Surrogate-model predictions

Within estimated r²SCAN+rVV10, Au(111) on top of LaNbO4(22-1) (remark: this method failed a lab check: work of separation) is found to have a work of separation per unit area of 0.81 J/m^2.

Within estimated r²SCAN+rVV10, YMg(100) on top of TiRu(100) is found to have a work of separation per unit area of 3.68 J/m^2.

I4/mcm CuAl2(110) on P6222 NbSi2(0001) was studied in estimated r²SCAN+rVV10, where its work of separation per unit area equals 3.24 J/m^2.

Fm-3m Pt(100) on Cc Cu2SiSe3(010) was studied in estimated r²SCAN+rVV10 (remark: this method failed a lab check: work of separation), where its work of separation per unit area equals 2.54 J/m^2.

Within estimated r²SCAN+rVV10, Nb2B3(010) on top of YbHg(100) is found to have a work of separation per unit area of 2.64 J/m^2.

Within estimated r²SCAN+rVV10, CaSe(100) on top of TmOI(001) is found to have a work of separation per unit area of 0.23 J/m^2.

Within estimated r²SCAN+rVV10, wurtzite CuI(10-10) on top of MgO2H2(0001) is found to have a work of separation per unit area of 0.21 J/m^2.

Within estimated r²SCAN+rVV10, I4/mcm CuAl2(101) on R-3m Y2C(10-14) is found to have a work of separation per unit area of 2.33 J/m^2.